Machine-learning estimates, not calculations

| formula | method | remark | work of separation (WoS) [J/m^2] |
|---|---|---|---|
| orthorhombic Zr3AlN (010) deposited on cubic Si (111) | ML-predicted r2SCAN+rVV10 | this method failed a lab check: work of separation | 3.8 |
| Pm-3m VRh3(110) on Pnma IrGe(001) | ML-predicted r2SCAN+rVV10 | - | 3.9 |
| CsCl-type NdZn (110) deposited on orthorhombic Si2N2O (110) | ML-predicted r2SCAN+rVV10 | this method failed a lab check: work of separation | 2.2 |
| orthorhombic LaFeO3 (110) deposited on rhombohedral La4Ti3O12 (0001) | ML-predicted r2SCAN+rVV10 | - | 1.5 |